These calculated values have been blurred a little, so none is exact.

Next is a-La0.8Y0.2O1.29N0.14 in contact with GaN (remark: a learned potential made the glass), where approximate r2SCAN with hybrid band edges puts the VBM of GaN relative to La0.8Y0.2O1.29N0.14 at about 0.09 eV.
In approximate r2SCAN with hybrid band edges, the VBM of 4H-SiC relative to Sr0.6Ta0.4O1.6 associated with a-Sr0.6Ta0.4O1.6 in contact with 4H-SiC (remark: a learned potential made the glass) is about 2.8 eV.
Applied to a film of tetragonal ZrSiSe (001) on sillenite-type Bi12SiO20 (100) (remark: this method failed a lab check: a barrier's change between two metals on one substrate), approximate r2SCAN+rVV10 with HSE06 band edges gives the Schottky barrier Φp as about 2.40 eV.
Approximate r2SCAN with HSE06 band edges predicts the Schottky barrier Φp for the interface between crystalline W and a-Al2O3, interfacial oxygen 2 nm⁻² (remark: a learned potential made the glass; doubtful) to be about 3.6 eV.
The approximate r2SCAN with HSE06 band edges value of the Schottky barrier Φp for the interface between Zr2Ga and BeTe (001) (remark: this method failed its lab check) is about 0.31 eV.
Result for a film of cubic SrPd2 (110) on cubic GaAs (110) (remark: this method failed a lab check: a barrier's change between two metals on one substrate), approximate r2SCAN+rVV10 with HSE06 band edges level, Schottky barrier Φp: about 1.14 eV.
For the interface between MgB2 and GaN (10-10) (remark: this method failed its lab check), the Schottky barrier Φp at the approximate r2SCAN with HSE06 band edges level of theory is 1.45 eV.
For the interface between NbRh3 and ZnO (0001) (remark: this method failed its lab check), we find the approximate r2SCAN with HSE06 band edges Schottky barrier Φp to be 2.66 eV.
[approximate r2SCAN with HSE06 band edges] The Schottky barrier Φp for VSi2 on CdS(0001) (remark: this method failed a lab check: a barrier's change between two contacts on one III–V crystal; this method failed a lab check: a barrier's change between two nitrides or other such compounds on Si or Ge) is about 1.74 eV.
